{"formula": "As2 Co3 Sb1", "sg": "Pnma", "xc": "ML-r2SCAN+rVV10", "shear elastic modulus [GPa]": 87}
{"formula": "Ge1 Re2", "sg": "Fddd", "case": "(012) slab", "xc": "ML-r2SCAN", "work function Φ [eV]": 4.72}
{"formula": "amorphous La47Hf46Si7 oxide", "xc": "ML-r2SCAN+rVV10", "remark": "a learned potential made the glass", "elastic modulus [GPa]": 102}
{"formula": "ordered Cs0.5RbNa1.5BiBr6", "sg": "I4", "xc": "ML-r2SCAN+rVV10", "hole eff. mass [mₑ]": 2.83}